# Predictions of a model fitted to DFT for real and hypothetical materials

Calculations on P-3m1 Ho2O2Se(01-11) on Fd-3m Ge(110), fit 2 with ML-r²SCAN+rVV10 (remark: this method failed a lab check) yield a work of interfacial separation of 0.68 J m-2.

Calculations on a Pm-3m SrTiO<sub>3</sub>(100)/F-43m InSb(110) stack with ML-r²SCAN+rVV10 with HSE06 band edges yield a VBM of SrTiO<sub>3</sub> relative to InSb of -2.73 eV.

Calculations on a Ni<sub>5</sub>GeB(111) slab (No. 123) with ML-r2SCAN meta-GGA yield a γ<sub>surf</sub> of 2.12 J m-2.

With ML-r2SCAN meta-GGA, we obtain for a HgPb<sub>2</sub>Sb<sub>2</sub>(0001) slab (No. 166) a γ<sub>surf</sub> of 0.21 J m-2.

Calculations on BaHf4N6 (Cmmm) with ML-PBE0 (remark: without LO-TO splitting) yield a highest-frequency Γ mode without LO–TO splitting of 810 cm⁻¹.

Calculations on the (100) surface of As2O5 (P212121) with an ML model of the study of adsorption in HSE06+D4 (starting from r²SCAN's structures) yield an E<sub>ads</sub> of OH (HSE06+D4) of 1.66 eV.

With ML-r2SCAN meta-GGA, we obtain for a Ba<sub>3</sub>SbN(0001) slab (No. 194) a γ<sub>surf</sub> of 0.50 J m-2.

Calculations on Sc<sub>2</sub>PtSr (No. 123) with ML-r2SCAN meta-GGA yield a bulk modulus B<sub>0</sub> of 46.1 GPa.

Calculations on yttrium diffusing interstitially in YCo<sub>3</sub>Al<sub>2</sub> (No. 191) (path: the easiest) with ML-r²SCAN on a learned potential's paths yield a barrier height for migration of 1.00 eV.

Calculations on arsenene monolayer contacted by Sn(101) with ML-r²SCAN+rVV10 with HSE06 band edges (remark: this method failed a lab check) yield a Φ<sub>Bn</sub> of 0.70 eV.

Calculations on the point defect Cl<sub>O</sub> in ZnSnO<sub>3</sub> (No. 148) with ML-r²SCAN with HSE06 band edges (remark: further charges may be stable) yield a donor level (0/+1) above E<sub>v</sub> of 3.34 eV.

With ML-r2SCAN meta-GGA, we obtain for LiSnP (P63mc) a predicted E<sub>g</sub> of 0.67 eV.